Estimated by a model fitted to DFT

[estimated r2SCAN+rVV10] Ti(0001) on Ta-ended Ta2AlC(0001) (211 MAX structure) (remark: this method has passed no lab check, and failed one on pairs that react): work of separation W_sep = 5.05 J m-2
[estimated r2SCAN+rVV10] I41/amd Sn(110) on Fm-3m SrTe(100) (remark: this method failed a lab check: work of separation): work of separation W_sep = 0.46 J m-2
[estimated r2SCAN+rVV10] P6/mmm YGa2(11-20) on Fm-3m Na2Se(111) (remark: this method failed a lab check: work of separation): work of separation W_sep = 0.71 J m-2
[estimated r2SCAN+rVV10] Zn(0001) (P63/mmc)/AlAs(110) (F-43m) (remark: this method failed a lab check: work of separation): work of separation W_sep = 0.7 J m-2
[estimated r2SCAN+rVV10] TiRe(110) (Pm-3m)/Pt2Si(101) (I4/mmm): work of separation W_sep = 4.04 J m-2
[estimated r2SCAN+rVV10] Pm-3n V3Sn(100) on I4/mmm MoSi2(001): work of separation W_sep = 3.59 J m-2
[estimated r2SCAN+rVV10] InTe(110) (Fm-3m)/Au(110) (Fm-3m): work of separation W_sep = 1.38 J m-2
[estimated r2SCAN+rVV10] CoGa(110) (Pm-3m)/Pt3Ge2(100) (Pnma): work of separation W_sep = 2.98 J m-2
[estimated r2SCAN+rVV10] GeTe(111) (Fm-3m)/CdAs2(100) (I4122): work of separation W_sep = 0.57 J m-2
[estimated r2SCAN+rVV10] C(111) (diamond type)–Zn(0001) interface (remark: this method failed its lab check): work of separation W_sep = 0.67 J m-2
[estimated r2SCAN+rVV10] YGa2(11-20) (P6/mmm)/GaAs(111)B (F-43m) (remark: this method failed a lab check: work of separation): work of separation W_sep = 1.94 J m-2
[estimated r2SCAN+rVV10] Cmcm ScSi(001) on I4/mcm W5Si3(100): work of separation W_sep = 2.2 J m-2
[estimated r2SCAN+rVV10] Fm-3m K2O(111) on P4/nmm SnO(001): work of separation W_sep = 0.23 J m-2
[estimated r2SCAN+rVV10] WC(10-11) (P-6m2)/ScS(100) (Fm-3m): work of separation W_sep = 2.79 J m-2
[estimated r2SCAN+rVV10] CoSi2(111) (Fm-3m)/CoSi(100) (P213): work of separation W_sep = 3.09 J m-2
[estimated r2SCAN+rVV10] CoSn2(110) (I4/mcm)/ScSi(111) (Cmcm): work of separation W_sep = 1.67 J m-2
[estimated r2SCAN+rVV10] TaIr3(111) (Pm-3m)/BeO(0001)A (P63mc) (remark: this method failed a lab check: work of separation): work of separation W_sep = 1.72 J m-2
[estimated r2SCAN+rVV10] Ta2C(01-11) (P-3m1)/Ni(111) (Fm-3m): work of separation W_sep = 4.29 J m-2
[estimated r2SCAN+rVV10] wurtzite-type GaN(10−10)–Cu(001) interface (remark: this method failed its lab check): work of separation W_sep = 2.05 J m-2
[estimated r2SCAN+rVV10] FeF2(001) (P42/mnm)/MgPSe3(0001) (R-3): work of separation W_sep = 0.41 J m-2
[estimated r2SCAN+rVV10] RhSi(110) (P213)/PbTe(100) (Fm-3m) (remark: this method failed a lab check: work of separation): work of separation W_sep = 0.9 J m-2
[estimated r2SCAN+rVV10] P63/mmc Ti(0001) on I4/mmm MoSi2(110): work of separation W_sep = 4.72 J m-2
[estimated r2SCAN+rVV10] NdS(100) (Fm-3m)/RbSmS2(11-20) (R-3m) (remark: this method failed a lab check: work of separation): work of separation W_sep = 0.85 J m-2
[estimated r2SCAN+rVV10] V(110) on IrO2(101) (rutile structure) (remark: this method has passed no lab check, and failed one on pairs that react): work of separation W_sep = 6.3 J m-2
[estimated r2SCAN+rVV10] Ag(100) (Fm-3m)/TiB2(10-12) (P6/mmm): work of separation W_sep = 2.37 J m-2
[estimated r2SCAN+rVV10] Pnnm Pd2B(010) on Pnma NaMgF3(010) (remark: this method failed a lab check: work of separation): work of separation W_sep = 0.54 J m-2
[estimated r2SCAN+rVV10] Au(110) (Fm-3m)/CuAl2(110) (I4/mcm): work of separation W_sep = 2.89 J m-2
[estimated r2SCAN+rVV10] Cd(10-10) (P63/mmc)/CoGa(110) (Pm-3m): work of separation W_sep = 1.94 J m-2
[estimated r2SCAN+rVV10] CdCN2(01-12) (R-3m)/GdAlO3(100) (Pnma): work of separation W_sep = 1.62 J m-2
[estimated r2SCAN+rVV10] Ir(110) (Fm-3m)/Pt3Si(10-1) (C2/m): work of separation W_sep = 4.41 J m-2
[estimated r2SCAN+rVV10] Fm-3m ThGe(100) on Im-3m Ir3Ge7(100): work of separation W_sep = 2.03 J m-2
[estimated r2SCAN+rVV10] P63/mmc Pt2B(10-10) on Pm-3m FeNi3(111): work of separation W_sep = 3.98 J m-2